These calculated values have been blurred a little, so none is exact

Calculations on the complex formed by Ca at the Hf position and N at the O position in monoclinic HfO2 (P2_1/c, #14) with approximate HSE06 yield an E_bind for Ca(Hf)′′ + N(O)^•• ⇌ (Ca(Hf)-N(O))^× (> 0 is attractive) of 1.23 eV.

Calculations on the complex formed by Ta at the Hf position and a Hf vacancy in ordered Hf0.5Zr0.5O2 (Pc, #7) (ordered alloy structure) with approximate HSE06 (remark: v_Hf can rearrange into a lower defect) yield an E_bind for Ta(Hf)^• + V(Hf)′′′′ ⇌ (Ta(Hf)-V(Hf))′′′ (> 0 is attractive) of 0.93 eV.

Calculations on Sc on Al's site next to a vacancy of Al in wurtzite AlN (P63mc) with approximate HSE06 (remark: Sc_Al–v_Al can rearrange into a lower defect; v_Al can rearrange into a lower defect) yield an E_bind for Sc(Al)^× + V(Al)′ ⇌ (Sc(Al)-V(Al))′ (> 0 is attractive) of 0.19 eV.

Calculations on the complex formed by Al at the In position and Ge at the In position in cubic In2O3 with approximate HSE06 yield an E_bind for Al(In)^× + Ge(In)^• ⇌ (Al(In)-Ge(In))^• (> 0 is attractive) of -0.35 eV.

With approximate HSE06, we obtain for the complex formed by Ca at the Ga position and Cd at the Ga position in wurtzite GaN (P6_3mc, #186) an E_bind for Ca(Ga)′ + Cd(Ga)′ ⇌ (Ca(Ga)-Cd(Ga))′′ (> 0 is attractive) of -0.96 eV.

With approximate HSE06, we obtain for Al on Si's site next to Ti on Si's site in 4H-SiC (P63mc) an E_bind for Al(Si)′ + Ti(Si)^× ⇌ (Al(Si)-Ti(Si))′ (> 0 is attractive) of 0.15 eV.

With approximate HSE06, we obtain for F on O's site next to a vacancy of O in α-quartz SiO2 (P3221) an E_bind for F(O)^• + V(O)^× ⇌ (F(O)-V(O))^• (> 0 is attractive) of -0.09 eV.

With approximate HSE06, we obtain for the complex formed by Ag at the Zn position and Mg at the Zn position in wurtzite ZnO an E_bind for Fermi level at the conduction band minimum (> 0 is attractive) of 0.06 eV.